crystal & space group & theory & estimated band gap [eV] \\
\hline
LaI$_3$O$_9$ & P2$_1$/c & ML-r2SCAN & 4.04 \\
YbLi$_7$O$_4$ & Cm & ML-r2SCAN & 0.07 \\
Mn$_3$Ge$_{22}$Ir$_2$O$_{52}$ & P2 & ML-r²SCAN+U & 0.49 \\
PbSi$_{10}$N$_2$H$_8$Br$_2$ & C2/m & ML-r²SCAN+rVV10 & 1.91 \\